Estimates for ideal, clean interfaces

At the ML-predicted r²SCAN+rVV10 level, the orthorhombic Bi<sub>2</sub>GeO<sub>5</sub>(110)/anti-PbCl2-type Cs<sub>2</sub>S(001) interface shows an interfacial work of separation of 1 J m⁻². At the ML-predicted r²SCAN+rVV10 level, the WC-type MoP(10-11)/bcc V(110) interface shows an interfacial work of separation of 5.07 J m⁻². According to ML-predicted r²SCAN+rVV10, Pm-3m YAg(111) on P42/mnm TaO2(100) has an interfacial work of separation of 1.66 J m⁻². According to ML-predicted r²SCAN+rVV10, the fcc Rh(111)/tetragonal VNi<sub>3</sub>(112) interface has an interfacial work of separation of 5.17 J m⁻². According to ML-predicted r²SCAN+rVV10, the orthorhombic BaZnOS(010)/monoclinic ZrSe<sub>3</sub>(001) interface has an interfacial work of separation of 0.27 J m⁻². According to ML-predicted r²SCAN+rVV10, the tetragonal BaMoO<sub>4</sub>(101)/rhombohedral RbLuO<sub>2</sub>(0001) interface has an interfacial work of separation of 0.48 J m⁻². According to ML-predicted r²SCAN+rVV10, the trigonal Co<sub>2</sub>AlSi<sub>2</sub>(11-20)/hexagonal Mo<sub>2</sub>GaC(10-12) interface has an interfacial work of separation of 2.78 J m⁻². At the ML-predicted r²SCAN+rVV10 level, the antiperovskite Ti<sub>3</sub>InN(111)/orthorhombic Ir<sub>2</sub>Si(001) interface shows an interfacial work of separation of 4.62 J m⁻². At the ML-predicted r²SCAN+rVV10 level, the hcp Os(10-10)/orthorhombic OsP<sub>2</sub>(010) interface (remark: this method failed a lab check: work of separation) shows an interfacial work of separation of 3.83 J m⁻². At the ML-predicted r²SCAN+rVV10 level, the Cu<sub>3</sub>Au(111)/polar orthorhombic hafnia-type ZrO<sub>2</sub>(100) interface (remark: this method failed a lab check: a work of adhesion's change between two substrates) shows an interfacial work of separation of 0.81 J m⁻². At the ML-predicted r²SCAN+rVV10 level, R-3m LiPb(11-20) on Fd-3m Ti2C(110) shows an interfacial work of separation of 2.61 J m⁻². At the ML-predicted r²SCAN+rVV10 level, the antifluorite Ir<sub>2</sub>P(110)/orthorhombic SnS(100) interface (remark: this method failed a lab check: work of separation) shows an interfacial work of separation of 1.35 J m⁻². At the ML-predicted r²SCAN+rVV10 level, I4/mmm Pt2Si(100) on P4/mmm TaRu(110) shows an interfacial work of separation of 4.19 J m⁻². At the ML-predicted r²SCAN+rVV10 level, P4/mmm FeNi(001) on P63/mmc PtSb(10-10) shows an interfacial work of separation of 2.68 J m⁻². At the ML-predicted r²SCAN+rVV10 level, the CsCl-type NdHg(110)/cubic CsH(100) interface (remark: this method failed a lab check: work of separation) shows an interfacial work of separation of 0.54 J m⁻². According to ML-predicted r²SCAN+rVV10, the CuZn(110)/brookite-type TiO<sub>2</sub>(110) interface (remark: this method failed a lab check: a work of adhesion's change between two substrates) has an interfacial work of separation of 0.59 J m⁻².